A machine-learned model estimated all of the following values to approximate the stated functional; they are not calculations or measurements. Some random noise has been added.

The predicted binding energy of the complex (positive means attraction) for neutral defects for the Br_Si-Co_i complex in diamond cubic Si, using ML-HSE06, is 1.6 eV.
The binding energy Eb (positive if bound) for neutral defects that ML-HSE06 assigns to an As–B defect pair (As_O–Bᵢ) in beta-Ga₂O₃ is 1.1 eV.
We consider an interstitial Co atom at the interface of Pt2Ge on germanium (001) (remark: an idealized interface), for which the ML-r²SCAN solute segregation energy (energy with the dopant at its preferred interface site less that with it in the semiconductor) is about -2.2 eV.
Our ML-HSE06 estimate of the binding energy of the complex (energy cost of separating the pair) for neutral pair from neutral constituents for the In(Si)–Zr(Si) complex in zinc-blende Si0.5Ge0.5 (alloy in an ordered configuration) is 0.4 eV.
Applied to a vacancy whose nearest neighbours include one Te and one N in diamond-cubic Ge (Fd-3m), ML-HSE06 gives the overall cluster binding energy (all species neutral, positive when more stable than the fully separated parts) as 4.1 eV.
In ML-HSE06, the Eb (neutral defects, energy released on pairing) associated with Sr on Si's site next to Ti on Si's site in diamond cubic Si (Fd-3m) is 2.6 eV.
For the segregation energy for an interface between amorphous Ta0.8B0.2O2.3 and Si3Ge (001) containing the H interstitial (remark: an idealized interface; a learned potential made the glass), the ML-r²SCAN value is -1.22 eV.
